Neural-network predictions for materials that may not exist (not calculations).

At the ML-r2SCAN+rVV10 with HSE06 band edges level, Ba3V2O8(01-12)/cubic GeTe(100) shows a valence offset (film less substrate) of -4.0 eV. At the ML-r2SCAN with HSE06 band edges level, a LaPt2 contact on AlGaN2(10-10) (remark: this method failed a lab check) shows an electron barrier of 2.4 eV.